Rough figures, taken from calculations and perturbed at random

monoclinic HfO2, pair made of Mg replacing Hf and F replacing O by approximate hybrid DFT (HSE06) => binding energy (positive if they attract) (Fermi level at the conduction band's bottom) 0.7 eV
m-ZrO2, pair made of N replacing O and La replacing Zr by approximate hybrid DFT (HSE06) (remark: the host may rearrange around La_Zr–N_O(+4)) => binding energy (positive if they attract) (La_Zr(-1) + N_O(+5) → La_Zr–N_O(+4)) 1.53 eV
hexagonal BN in P6_3/mmc, Mn interstitial migration, q = 0, unpaired electrons: 3 by approximate DFT (r2SCAN) => migration barrier (within the (0 0 1) plane) 0.72 eV
bulk 2H-MoS2 in P6_3/mmc, Ni interstitial migration, q = 0 by approximate DFT (r2SCAN) => migration barrier (within the (0 0 1) plane) 1.2 eV